Machine-learning estimates for materials that may not exist

ML-DFT-r2SCAN predicts that Fe1 Ni1 Pd6 (P4/mmm, tetragonal) has a bulk resistivity at room temperature of 6.9 μΩ-cm.
ML-DFT-r2SCAN predicts that In3 Se4 (Fd-3m, cubic) has a bulk resistivity at room temperature of 143 μΩ-cm.